# Surrogate-model predictions for possibly hypothetical materials (not first-principles results)

[ML-r2SCAN+rVV10 with HSE06 band edges] cubic Dy3ScS6 (dysprosium scandium sulfide) [Ia-3, cubic], V(S) center, in the growth that favours it most (remark: further charges may be stable): formation energy ΔEf with the Fermi level at the center of the bandgap = 0.64 eV
[ML-r2SCAN+rVV10] glassy BON (45.8 at.% B, 25.5 at.% O and 28.8 at.% N) (remark: a learned potential made the glass): energy of formation = -1.62 eV atom⁻¹
[ML-r2SCAN+rVV10] LaHBr2 bilayer (remark: this method failed a lab check): work of separation W_sep = 0.212 J/m²
[ML-r2SCAN+rVV10] hexagonal Nb3N2 (niobium nitride) [P6_322, hexagonal]: predicted electronic band gap = 0.00 eV